HfIr3Ge2 in P6/mmm / ML-r2SCAN / volume-normalized absorption cross section of a small nanosphere in water (700–1350 nm) 4.49 μm²/μm³
AlLa2Pt4Si3 in P-4m2 / ML-r2SCAN / volume-normalized absorption cross section of a small nanosphere in water (700–1350 nm) 7.41 μm²/μm³
ClLaPW in P4/nmm / ML-r2SCAN / volume-normalized absorption cross section of a small nanosphere in water (700–1350 nm) 4.83 μm²/μm³
AuInLaSr in F-43m / ML-r2SCAN / volume-normalized absorption cross section of a small nanosphere in water (700–1350 nm) 7.34 μm²/μm³
Mg7Ni5Sc in Imm2 / ML-r2SCAN / volume-normalized absorption cross section of a small nanosphere in water (700–1350 nm) 5.16 μm²/μm³
Ni2Si2Y in Pm-3m / ML-r2SCAN / volume-normalized absorption cross section of a small nanosphere in water (700–1350 nm) 7.62 μm²/μm³
InReTa in P6_3/mmc / ML-r2SCAN / volume-normalized absorption cross section of a small nanosphere in water (700–1350 nm) 4.09 μm²/μm³
PtGaSn in F-43m / ML-r2SCAN / volume-normalized absorption cross section of a small nanosphere in water (700–1350 nm) 6.17 μm²/μm³
Be2Ga2Sc in Cm / ML-r2SCAN / volume-normalized absorption cross section of a small nanosphere in water (700–1350 nm) 5.51 μm²/μm³
Al6GeTi2 in C2/m / ML-r2SCAN / volume-normalized absorption cross section of a small nanosphere in water (700–1350 nm) 3.55 μm²/μm³
Au2BiMg2 in P4/mbm / ML-r2SCAN+rVV10 / volume-normalized absorption cross section of a small nanosphere in water (700–1350 nm) 2.63 μm²/μm³
Ce3Se2Sn in P-3m1 / ML-r2SCAN+rVV10 / volume-normalized absorption cross section of a small nanosphere in water (700–1350 nm) 8.47 μm²/μm³
B2Fe7Sn3 in R-3m / ML-r2SCAN / volume-normalized absorption cross section of a small nanosphere in water (700–1350 nm) 4.71 μm²/μm³
Mn6MoTi5 in Immm / ML-r2SCAN / volume-normalized absorption cross section of a small nanosphere in water (700–1350 nm) 5.55 μm²/μm³
NASICON-type Mo2O12P3Sr / ML-r2SCAN+U / volume-normalized absorption cross section of a small nanosphere in water (700–1350 nm) 2.45 μm²/μm³
YHf2ScAl4Ni4Pt8 in P-6m2 / ML-r2SCAN / volume-normalized absorption cross section of a small nanosphere in water (700–1350 nm) 5.08 μm²/μm³